Calculated results with some random noise added

* theta-Al$_2$O$_3$, N$_\text{O}$–V$_\text{Al}$: approximate HSE06 (remark: N_O–v_Al can rearrange into a lower defect; the host may rearrange around v_Al(+1)) E$_{bind}$ (> 0 is attractive) for (N$_\text{O}$-V$_\text{Al}$)$^{3+}$ from N$_\text{O}^{2+}$ + V$_\text{Al}^{+}$ 6.43 eV